Approximate values: calculated results with some random noise added.

If you need the conduction band lineup (Si₀.₉₃₇₅Sn₀.₀₆₂₅ measured from Si₀.₆₂₅Ge₀.₃₇₅) for a Si₀.₆₂₅Ge₀.₃₇₅/Si₀.₉₃₇₅Sn₀.₀₆₂₅ heterostructure on Ge(001), approximate HSE06 + SOC gives -0.05 eV.
Density functional theory with approximate HSE puts the binding energy E_b (n-type limit, E_F = E_c, positive = bound) for nitrogen substituting for oxygen adjacent to magnesium substituting for zirconium in baddeleyite (zirconia) at -0.69 eV.
Approximate r²SCAN predicts the (-2/-3) charge transition level above the VBM for C on Si's site next to a vacancy of Si in 4H-SiC (P63mc) (remark: C_Si–v_Si can rearrange into a lower defect) to be about 2.48 eV.
For a system consisting of manganese interstitial migration in corundum alumina (1+ charge state) (remark: At the highest saddle the closed shell isn't the lowest electronic state; If the spin changes on the way, to 4 unpaired electrons, the barrier in r2SCAN could be as low as 2.69 eV; If the spin changes on the way, to 4 unpaired electrons, the barrier in HSE06 could be as low as 2.47 eV; If the spin changes on the way, to 2 unpaired electrons, the barrier in r2SCAN in the smaller cell could be as low as 3.43 eV), the approximate r²SCAN 2D migration barrier in the (0 0 1) plane is 4.24 eV.
Method: approximate r²SCAN; property: 3D migration barrier; structure: bromine interstitial migration in zinc-blende boron arsenide (1- charge state); value: 1.11 eV.
In approximate r²SCAN+rVV10 with HSE06 band edges, the valence band lineup (WTeS measured from Mo₀.₇₅W₀.₂₅S₂) associated with Mo₀.₇₅W₀.₂₅S₂/WTeS bilayer (remark: this method failed a lab check: barrier for holes) is about 0.11 eV.
Applied to the rhombohedral LaAlO₃(101̄4)/cubic GaN(110) heterojunction, approximate r²SCAN+rVV10 with HSE06 band edges gives the valence band lineup (LaAlO₃ measured from GaN) as about -1.8 eV.
In this work, the valence band lineup (β-AlGaO₃ measured from β-AlIn₀.₂₅Ga₀.₇₅O₃) for a β-AlGaO₃/β-AlIn₀.₂₅Ga₀.₇₅O₃ heterostructure on β-Al₀.₅Ga₁.₅O₃(010) (remark: this method failed a lab check: barrier for holes) at the approximate dielectric-dependent hybrid + SOC level is about -0.05 eV.
The short answer is that the approximate r²SCAN+rVV10 separation work for Y₂C(0001) grown on cubic GeTe(111) (remark: this method failed a lab check: work of separation) is 2.27 J m⁻².
Density functional theory with approximate r²SCAN with HSE06 band edges puts the φ_Bn for the PdPb₂–SiGe(100) interface (remark: this method failed its lab check) at about 1.0 eV.
The short answer is that the approximate r²SCAN+rVV10 separation work for cubic GaN(100) grown on Bi₁₂GeO₂₀(100) is 2.52 J m⁻².
The value we adopt for the approximate r²SCAN grain boundary segregation energy per defect of a Σ19(331) grain boundary in Rh with S in hole 1 is -1.2 eV.
For a sodium interstitial defect adjacent to gold at a substitutional site in silicon (Si), we find the approximate HSE (0/-1) charge transition level above the VBM to be about 0.66 eV.
If you need the 2D migration barrier in the (1 0 0) plane for oxygen interstitial migration in orthorhombic yttrium fluoride (2- charge state), approximate HSE gives about 1.3 eV.
Going by approximate r²SCAN+rVV10 with HSE06 band edges, the valence band lineup (MoSi₂N₄ measured from ZrNBr) for ZrNBr/MoSi₂N₄ bilayer (remark: this method failed a lab check: barrier for holes) should be 0.76 eV.
Property: binding energy E_b ((Fe_{Ga}-Sn_{Ga})⁺¹ formed from Fe_{Ga}⁰ + Sn_{Ga}⁺¹, positive = bound); system: tin substituting for gallium adjacent to iron substituting for gallium in monoclinic gallium oxide; approximate HSE value: about -0.28 eV.
We report the approximate r²SCAN lowest total energy found for defects 4.42 Å apart minus that of the nearest pair in the -3 charge state for nitrogen substituting for oxygen adjacent to magnesium substituting for hafnium in ferroelectric orthorhombic hafnium oxide as -0.2 eV.
The energy change on moving the impurity from the main interface site to a substitutional site in the second atomic layer of Ge that approximate r²SCAN assigns to Zn in place of Ge or Si at the interface of Ge on Si(001) (1.69×10¹⁴ per cm²) is about 0.0 eV.
